# Properties predicted by machine learning for real and hypothetical materials (not first-principles results)

According to ML-r2SCAN with hybrid band edges, the amorphous LuO$_{1.09}$N$_{0.27}$/Si insulator-semiconductor interface (remark: a learned potential made the glass; this method failed a lab check) has a conduction-band offset (Lu$_{1}$O$_{1.09}$N$_{0.27}$ minus Si) of 1.33 eV.

According to an ML model of a dielectric-dependent hybrid+SOC, the SrHf$_{x}$Ti$_{1-x}$O$_{3}$ (x = 0.5)/LaGaO$_{3}$ heterojunction, strained to SrZr$_{0.25}$Ti$_{0.75}$O$_{3}$ (001) (remark: this method failed a lab check) has a valence-band offset (SrHf$_{0.5}$Ti$_{0.5}$O$_{3}$ minus LaGaO$_{3}$) of -0.12 eV.

At the ML-HSE level, non-crystalline As$_{47}$Te$_{7}$S$_{46}$ (remark: a learned potential made the glass) shows a predicted electronic gap not counting tail states of 2.25 eV.

According to ML-r²SCAN, a dilute Al solute in Mo (Im-3m) has an impurity solution energy relative to its pure element of -0.65 eV.

At the ML-r2SCAN with HSE06 band edges level, N substituting for O in benitoite-type KMgP$_{3}$O$_{9}$ (remark: further charges may be stable) shows a (0/−1) level relative to the valence band maximum of 2.38 eV.

According to ML-r²SCAN, Bi in Pd at 850 K has a Gibbs free energy of grain boundary segregation of -0.38 eV.

According to ML-r²SCAN, Sr3B2S6 (P2/c) has a high-frequency dielectric constant ε$_{∞}$ of 4.25.

According to ML-r²SCAN, the (10-11) surface of Rb4Hf5O12 (P-3) has a surface formation energy of 0.80 J m-2.

According to ML-r2SCAN with HSE06 band edges, a EuSi$_{2}$/AlGaN$_{2}$(0001) stack (remark: this method failed a lab check) has an n-type barrier height of 0.89 eV.

According to ML-r2SCAN+rVV10, Sr$_{3}$Sc$_{2}$O$_{5}$Br$_{2}$ (I4/mmm, tetragonal) has an electron band mass of 0.71 mₑ.

At the ML-r²SCAN level, Y$_{7}$SiS$_{5}$(021) surface (Cmcm, orthorhombic) shows a surface formation energy of 1.02 J m-2.

At the ML-r2SCAN with HSE06 band edges level, a NbAl$_{3}$/diamond(100) stack (remark: this method failed a lab check) shows an n-type barrier height of 4.27 eV.